Learned estimates of DFT results for materials that may not exist (not first-principles results).

According to ML-r²SCAN with HSE06 band edges, Lu5Si3 deposited on GaAs(001) (remark: this method failed a lab check) has an electron barrier of 0.3 eV.

According to ML-r²SCAN with HSE06 band edges, NiAs deposited on Ge(110) (remark: this method failed a lab check) has an electron barrier of 0.6 eV.

According to ML-r²SCAN with HSE06 band edges, NiAs on AlN(0001) (remark: this method failed a lab check) has an electron barrier of 2.2 eV.

At the ML-r²SCAN with HSE06 band edges level, VPt2 on InP(001) (remark: this method failed a lab check) shows an electron barrier of 0.4 eV.

At the ML-r²SCAN with HSE06 band edges level, Ti3Pt deposited on β-Ga2O3(100) (remark: this method failed a lab check) shows an electron barrier of 0.1 eV.

According to ML-r²SCAN with HSE06 band edges, LaSn3 on InGaAs2(001) (remark: this method failed a lab check) has an electron barrier of -0.4 eV.

According to ML-r²SCAN with HSE06 band edges, Zn deposited on GaN(0001) (remark: this method failed a lab check) has an electron barrier of 1.0 eV.

At the ML-r²SCAN with HSE06 band edges level, NiBi2 deposited on Ge(110) (remark: this method failed a lab check) shows an electron barrier of 0.6 eV.